Machine-learning estimates for real and hypothetical materials (not first-principles results):

We ran ML-r2SCAN+rVV10 on Cr₃C₂(001) on BiO₂(100) (remark: this method failed a lab check) and found that its work of separation is 3.45 J/m².